Surrogate-model predictions for known or invented materials.

| crystal | symmetry | system | method | remark | result |
|---|---|---|---|---|---|
| triclinic Ba₃As₈PbW₄O₂₄ | #2 | - | ML-DFT-r2SCAN | - | formation energy -1.89 eV/atom |
| AuAl₂ on top of BAs (110) | - | - | ML-DFT-r2SCAN | - | interface energy 1.27 J/m2 |
| LaScO3/PbSnO3 on SrZr0.5Sn0.5O3(001) | - | - | an ML model of a dielectric-dependent hybrid + spin-orbit coupling | this method failed a lab check | ΔE_c (PbSnO₃ relative to LaScO₃) -2.55 eV |
| BaSnO₃–SrZrO₃ heterointerface (substrate: KNb₀.₅Sb₀.₅O₃(001)) | - | - | an ML model of a dielectric-dependent hybrid + spin-orbit coupling | this method failed a lab check | ΔE_c (SrZrO₃ relative to BaSnO₃) 2.44 eV |
| monoclinic C₆H₁₅N₃O₉ | #4 | - | ML-r2SCAN+rVV10 | - | rigidity modulus 8.8 GPa |
| orthorhombic ScSF(0 1 0) surface | #63 | from the bulk band edges | ML-DFT-HSE06 | - | ionization potential (IP) 6.89 eV |
| monoclinic ZnSiSn₆O₁₆ | #6 | - | ML-DFT-r2SCAN | - | predicted E_g 0.65 eV |
| monoclinic Eu₂Nb₃Si₁₆Ru₂ | #14 | - | ML-DFT-r2SCAN | - | bulk elastic modulus 137 GPa |
| tetragonal Y₅N₄(3 1 0) surface | #87 | - | ML-DFT-r2SCAN | - | workfunction 2.26 eV |
| Ba2Ca(BO3)2 | R-3m | Cl on O's site | ML-DD-RSH-CAM | further charges may be stable | (+1/0) CTL above the VBM 5.86 eV |
| Ba7Cd2Zn4Zr4O21 | Cmmm | - | ML-DFT-r2SCAN | - | formation energy -2.79 eV/atom |
| Ru₃Re/a-HfSiO₄ | - | - | ML-DFT-r2SCAN | a learned potential made the glass; this method failed a lab check | effective workfunction Φ_eff 4.54 eV |
| Al₀.₄₂Ge₀.₃₄Y₀.₂₄O₁.₆₇ glass | - | - | ML-r2SCAN+rVV10 | a learned potential made the glass | mass density ρ_m 4.20 g/cm^3 |
| triclinic ZnNaK₃O₃ | #2 | - | ML-DFT-r2SCAN | - | optical dielectric constant calculated with r2SCAN 2.95 |
| orthorhombic Fe₂Ir₂BaN₄ | #58 | - | ML-DFT-r2SCAN | - | formation energy -0.25 eV/atom |
| tetragonal Ti₇ZrZn₁₆O₃₂ | #82 | - | ML-r2SCANh | - | predicted E_g 4.09 eV |